KTaO$_3$/KNb$_{0.25}$Sb$_{0.75}$O$_3$ heterojunction, (001) orientation, at the in-plane lattice constant of NdScO$_3$ by an ML model of a dielectric-dependent hybrid + spin-orbit coupling (remark: this method failed a lab check) => electron barrier from the first layer into the second -1.09 eV
monolayer BiOBr contacted by NiAl(110) by ML-r2SCAN+rVV10 with HSE06 band edges (remark: this method failed a lab check) => electron barrier -0.13 eV
OsRu on amorphous Al2O3 by ML-DFT-r2SCAN (remark: a learned potential made the glass) => unrelaxed work of separation 1.67 J/m²
KBa6Ca2 in P2/c, (120) surface by ML-DFT-r2SCAN => work function 2.37 eV
monoclinic CsGa$_4$Ge$_2$PtTe$_5$ in No. 14, (120) surface plane by ML-r2SCAN+rVV10 => surface energy 0.47 J/m2
rhombohedral Al$_3$Co$_5$Ti$_2$ in No. 166 by ML-DFT-r2SCAN => plasma frequency 2.47 eV
orthorhombic As$_3$LaO$_9$ in No. 20, (041) surface plane, from the bulk band edges by ML-DFT-HSE06 => ionization potential 9.10 eV
TaNi$_2$(001) grown on BiOF(001) by ML-r2SCAN+rVV10 (remark: this method failed a lab check) => work of separation 1.01 J/m²
BaBiO2(NO3) in Cm by ML-DFT-r2SCAN (remark: without LO-TO splitting) => highest zone-center phonon 1448 cm-1
monoclinic Ag$_8$Pd$_9$Sr$_4$ in No. 12, (001) surface plane by an ML model of the study of adsorption in HSE06 (starting from r2SCAN's structures) => adsorption energy of Cl by HSE06 -1.85 eV
BaHf0.5Ge0.5O3/LaAlO3 on KVO3(001) by an ML model of a dielectric-dependent hybrid + spin-orbit coupling (remark: this method failed a lab check) => hole barrier from the first layer into the second -0.32 eV
orthorhombic Al$_{10}$Au$_6$Be$_5$Cu$_3$Pr$_6$ in No. 36 by ML-DFT-r2SCAN => resistivity at 300 K 47 μΩ cm
NiO2F2 in P-1 by ML-DFT-HSE06 => predicted band gap 3.28 eV
tetragonal Ga$_5$PdY in No. 123 by ML-r2SCAN, quasi-harmonic to first order => mean linear thermal expansion at 300 K by r2SCAN 16.5 10⁻⁶/K
Ag(111) on a BaF$_2$(111) substrate by ML-r2SCAN+rVV10 with HSE06 band edges => electron barrier 3.62 eV
glassy Si$_{0.67}$B$_{0.25}$Y$_{0.08}$O$_x$N$_y$ (N/(N+O) = 0.5) by ML-DFT-r2SCAN (remark: a learned potential made the glass) => static dielectric constant 6.79
Ba$_{0.5}$Pb$_{0.5}$ZrO$_3$/LaAl$_{0.75}$Sc$_{0.25}$O$_3$ heterojunction, (001) orientation, at the in-plane lattice constant of LSAT by an ML model of a dielectric-dependent hybrid + spin-orbit coupling (remark: this method failed a lab check) => electron barrier from the first layer into the second 1.44 eV
CuMgO₄Zr in Imma by ML-DFT-r2SCAN => electron effective mass 4.3 m_e
cubic HfO$_2$(110)/Ta$_3$N$_5$(110) by ML-r2SCAN+rVV10 with HSE06 band edges => valence offset (film less substrate) -1.66 eV
InGaAs (50% In)/In$_{0.625}$Ga$_{0.375}$As$_{0.5}$P$_{0.5}$ heterojunction, (001) orientation, at the in-plane lattice constant of InP by ML-HSE06 + spin-orbit coupling (remark: this method failed a lab check) => hole barrier from the first layer into the second 0.16 eV
monoclinic GeSe$_6$Sn$_2$ in No. 15 by ML-DFT-HSE06 => predicted band gap 1.76 eV
tetragonal Mn$_4$Mo$_3$Pd in No. 123 by ML-DFT-r2SCAN => shear modulus 69 GPa
tetragonal Cu$_6$NbTe$_8$V in No. 111, Al-for-Nb substitution, growth conditions giving the lowest defect formation energy by ML-r2SCAN+rVV10 with HSE06 band edges (remark: further charges may be stable) => formation energy with Fermi level in mid gap 0.45 eV
tetragonal InNa$_{15}$Rb$_2$Te$_9$ in No. 88, (110) surface plane, from the bulk band edges by ML-DFT-HSE06 => ionization potential 3.83 eV
tetragonal Ga$_2$NiYZn in No. 119 by ML-DFT-r2SCAN => predicted band gap 0.00 eV
AlGaN (18.75% Al)/In$_{0.0625}$Al$_{0.875}$Ga$_{0.0625}$N heterojunction, (0001) orientation, at the in-plane lattice constant of GaN by ML-HSE06 + spin-orbit coupling (remark: this method failed a lab check) => electron barrier from the first layer into the second 0.68 eV
rhombohedral AsNa$_2$O$_6$Sb in No. 148 by ML-DFT-r2SCAN => shear modulus 54 GPa
InP(110)/MoO$_3$(100) by ML-r2SCAN+rVV10 with HSE06 band edges => valence offset (film less substrate) 2.53 eV
tetragonal Cs$_2$I$_4$Sr in No. 139 by ML-r2SCAN+rVV10 => electron effective mass 0.41 m_e
FeCu4IrP in P4/mmm by ML-DFT-r2SCAN => predicted band gap 0.00 eV
monoclinic AgBiS$_2$ in No. 15 by ML-r2SCAN+rVV10 => predicted band gap 1.14 eV
orthorhombic O$_5$P$_2$ in No. 43, (100) surface plane, from the bulk band edges by ML-DFT-HSE06 => ionization potential 11.72 eV